Approximate values from a learned model for known or invented materials (not calculations)

In0.375Al0.4375Ga0.1875As/InAlAs (62.5% In) heterojunction, (001) orientation, at the in-plane lattice constant of InP by ML-HSE06 with spin–orbit coupling (remark: this method failed a lab check) → electron barrier from the first layer into the second -0.1 eV
Ti3N2S [P-3m1], (01-14) surface by ML-r2SCAN → work function 3.0 eV
Nb2CdAl [I-4m2] by ML-r2SCAN → shear modulus 50 GPa
LiYP4N8 [#62], temperature: 300 K by ML-r2SCAN → isotopically pure lattice thermal conductivity 9 W/(m K)
Hf4Co2In4Ga [#2] by ML-r2SCAN → predicted band gap 0.0 eV
amorphous Sn82As13Ta5 oxide by ML-r2SCAN+rVV10 (remark: a learned potential made the glass) → Young's modulus 115 GPa
CuOs on an amorphous HfO2 substrate by ML-r2SCAN (remark: a learned potential made the glass) → unrelaxed work of separation 1.6 J/m²
Mn2V3O8 [#173], (11-20) face by ML-r2SCAN+U → surface energy 1.0 J/m²
Mo3Zr on amorphous ZrO2 with 2 O/nm² between them by ML-r2SCAN (remark: a learned potential made the glass) → unrelaxed work of separation 3.6 J/m²
NaGa3Se5 [R32] by ML-r2SCAN+rVV10 → formation energy -0.8 eV per atom
GaVO4 [C2/m] by ML-r2SCAN+U → electronic permittivity 5.1
Pd2AuPb4 [#166], (10-14) face by ML-r2SCAN → surface energy 0.6 J/m²